Approximate values from a learned model for materials that may not exist (not first-principles results)

1. a-In0.6Ti0.4O1.46N0.16 on a 4H-SiC substrate: ML-r2SCAN with hybrid band edges (remark: a learned potential made the glass; this method failed a lab check) CBM of the insulator relative to the semiconductor -1.29 eV
2. a-Mg0.7La0.3O0.84N0.21 on a silicon substrate: ML-r2SCAN with hybrid band edges (remark: a learned potential made the glass; this method failed a lab check) CBM of the insulator relative to the semiconductor 1.00 eV
3. amorphous I0.6Hf0.4O1.4Ga0.6 on GaN: ML-r2SCAN with hybrid band edges (remark: a learned potential made the glass; this method failed a lab check) CBM of the insulator relative to the semiconductor 1.24 eV
4. amorphous B1O1.29Si0.14 on Si: ML-r2SCAN with hybrid band edges (remark: a learned potential made the glass; this method failed a lab check) CBM of the insulator relative to the semiconductor 3.63 eV
5. a-Pr0.7Si0.3ON0.43 on a gallium nitride substrate: ML-r2SCAN with hybrid band edges (remark: a learned potential made the glass; this method failed a lab check; 4f levels left out) CBM of the insulator relative to the semiconductor 1.44 eV
6. a-Ta0.7Si0.3O1.43N0.61 on a SiGe substrate: ML-r2SCAN with hybrid band edges (remark: a learned potential made the glass; this method failed a lab check) CBM of the insulator relative to the semiconductor 0.81 eV
7. a-Mg0.6Zr0.4O1.4 on a gallium phosphide substrate: ML-r2SCAN with hybrid band edges (remark: a learned potential made the glass; this method failed a lab check) CBM of the insulator relative to the semiconductor 1.32 eV
8. amorphous Sc0.8Al0.2O1.5 on monolayer MoSe2: ML-r2SCAN with hybrid band edges (remark: a learned potential made the glass; this method failed a lab check) CBM of the insulator relative to the semiconductor 2.37 eV
9. a-Ta0.6Ge0.4O2.3 on an In2AsP substrate: ML-r2SCAN with hybrid band edges (remark: a learned potential made the glass; this method failed a lab check) CBM of the insulator relative to the semiconductor 2.44 eV
10. a-Al0.5Er0.5O1.09N0.27 on a Si3Ge substrate: ML-r2SCAN with hybrid band edges (remark: a learned potential made the glass; this method failed a lab check; 4f levels left out) CBM of the insulator relative to the semiconductor 1.74 eV
11. a-Ga2O3 on a 4H-SiC substrate: ML-r2SCAN with hybrid band edges (remark: a learned potential made the glass; this method failed a lab check) CBM of the insulator relative to the semiconductor -1.06 eV
12. amorphous GeCaO3 on 4H-SiC: ML-r2SCAN with hybrid band edges (remark: a learned potential made the glass; this method failed a lab check) CBM of the insulator relative to the semiconductor 0.01 eV
13. a-GeTiO4 on a monolayer molybdenum disulfide substrate: ML-r2SCAN with hybrid band edges (remark: a learned potential made the glass; this method failed a lab check) CBM of the insulator relative to the semiconductor 0.98 eV
14. a-Ba0.7In0.3O1.15 on a gallium nitride substrate: ML-r2SCAN with hybrid band edges (remark: a learned potential made the glass; this method failed a lab check) CBM of the insulator relative to the semiconductor 0.37 eV
15. a-Al0.8Ho0.2O1.5 on an AlGaAs2 substrate: ML-r2SCAN with hybrid band edges (remark: a learned potential made the glass; this method failed a lab check; 4f levels left out) CBM of the insulator relative to the semiconductor 1.42 eV
16. a-Sc0.9Si0.1O1.55 on a Si3Ge substrate: ML-r2SCAN with hybrid band edges (remark: a learned potential made the glass; this method failed a lab check) CBM of the insulator relative to the semiconductor 1.99 eV